Estimates, from a fitted model

Similarly, the ML-estimated θ_D of NiHo2Ge2O4 is 716 kelvin.

Similarly, the ML-estimated θ_D of CeNiGa3 is 270 kelvin.

Similarly, the ML-estimated θ_D of CoPdYb is 176 kelvin.